a-InAgTe (atomic ratio In:Ag:Te = 16:8:76) by ML-r²SCAN with HSE06's shift (remark: a learned potential made the glass; this method failed a lab check) => estimated Tauc bandgap E_g 0.5 eV
a-Al–Y–Sc–La–O (19.2 at.% Al, 13.6 at.% Y, 4 at.% Sc, 3.2 at.% La and 60 at.% O) by ML-r²SCAN with HSE06's shift (remark: a learned potential made the glass; this method failed a lab check) => estimated Tauc bandgap E_g 5.8 eV